Calculated results with some random noise added

Crystal	Space group	Case	Functional	Remark	Result
hexagonal BN	-	Ag_i migration, q=0, unpaired electrons: 1	approximate r2SCAN	-	E_mig within the (0 0 1) plane 0.36 eV
HfO2	Pca21	Na migration by the interstitial mechanism, polar orthorhombic, charge +1	approximate r2SCAN	2 of the search's elastic bands or relaxations gave no result, which could hide a lower path	migration energy barrier along the [0 0 1] direction 1.8 eV
wurtzite ZnO	-	Ar_i migration, q=0	approximate r2SCAN	-	E_mig within the (0 0 1) plane 0.16 eV
tetragonal ZrO2	-	Zn_i migration, q=+2	approximate r2SCAN	r2SCAN's barrier changed by +0.35 eV from the smaller supercell to the larger, so it may not be converged in the cell's size; With this defect the whole of the smaller supercell can distort from the tetragonal structure, and fall in r2SCAN by 0.3 eV; The lowest form's or the saddle's largest moves, in the smaller cell and then in HSE06, add up to over 0.8 Å, so HSE06's value is less sure	3D migration barrier 2.86 eV
HfSiO4	I41/amd	Cl migration by the interstitial mechanism, zircon-type, charge -1	approximate HSE06	In r2SCAN a form with the displaced host atom further from the guest, or the host further rearranged, lies up to 0.6 eV below the lowest compact form	migration energy barrier along the [0 0 1] direction 0.32 eV
zinc-blende AlAs	-	Pd_i migration, q=0	approximate HSE06	The lowest form's or the saddle's largest moves, in the smaller cell and then in HSE06, add up to over 0.8 Å, so HSE06's value is less sure	3D migration barrier 0.57 eV
zinc-blende ZnSe	-	N_i migration, q=0, unpaired electrons: 1	approximate HSE06	-	3D migration barrier 1.59 eV
rutile SnO2	-	diffusion of the Cl_O-Vac_O complex, q=+3	approximate HSE06	-	3D migration barrier 1.87 eV
zinc-blende ZnTe	-	Hf_i migration, q=+1, unpaired electrons: 3	approximate r2SCAN	The search reached its limit of time before it had tried every likely hop, so a lower path is likelier than usual; If the spin changes on the way, to 1 unpaired electrons, the barrier in r2SCAN could be as low as 0.99 eV	3D migration barrier 1.67 eV
corundum Al2O3	-	diffusion of the La_Al-Vac_Al complex, q=-3	approximate r2SCAN	The lowest form has the vacancy as far from the guest as the definition allows, so they may repel, and be kept together only by the definition	3D migration barrier 2.7 eV
β-Si3N4	-	Ge_i migration, q=+2	approximate r2SCAN	-	migration energy barrier along the [0 0 1] direction 0.2 eV
β-Ga2O3	-	P_i migration, q=+5	approximate r2SCAN	In r2SCAN a form with the displaced host atom further from the guest, or the host further rearranged, lies up to 0.2 eV below the lowest compact form	migration energy barrier along the [0 1 0] direction 2.36 eV
bulk 2H-WSe2	-	Br_i migration, q=+1	approximate r2SCAN	-	E_mig within the (0 0 1) plane 0.43 eV
zinc-blende BAs	-	Ca_i migration, q=+2	approximate r2SCAN	-	3D migration barrier 2.6 eV
rock-salt MgO	-	Cl_i migration, q=-1	approximate r2SCAN	-	3D migration barrier 0.9 eV
zinc-blende GaP	-	Pt_i migration, q=0	approximate r2SCAN	-	3D migration barrier 0.35 eV